Machine-learning estimates, not calculations

## cubic LiAlGe(110)/cubic MgSc2S4(110)
ML-estimated r2SCAN+rVV10 results
work of separation (WoS): 0.88 J m-2

## interface between Be(0001) and B-terminated W2B(001)
ML-estimated r2SCAN+rVV10 results
remark: this method has passed no lab check, and failed one on pairs that react
interfacial cleavage energy: 3.51 J m-2